## tetragonal intermetallic LaAu7Al2(103) surface [I4/mmm]
ML-r²SCAN results
work function: 4.16 eV

## orthorhombic InGaO3 (indium gallium oxide) [Pnma]
ML-r²SCAN results
mean lattice thermal conductivity with one isotope of each element at 300 K by the Boltzmann equation in r2SCAN: 5.9 W/(m K)

## orthorhombic Si2B2O7 [Pmn21]
ML-r²SCAN results
electron effective mass: 0.59 electron masses

## OsAs2 (010) (Pnnm)/PbTiO3 (100) (P4mm) heterojunction
ML-r2SCAN+rVV10 with HSE06 band edges results
valence offset (film less substrate): 0.64 eV